Surrogate-model predictions

With ML-HSE06, we obtain for F at an O site paired with substitutional In on the Ge sublattice in rutile GeO2 a complex binding energy, F_O(+1) + In_Ge(0) → F_O–In_Ge(+1) of 0.44 eV.
Calculations on S at a site normally held by O in the first coordination shell of Cl occupying one O site in α-Al2O3 with ML-HSE06 yield a complex binding energy, Cl_O(-1) + S_O(0) → Cl_O–S_O(-1) of 0.64 eV.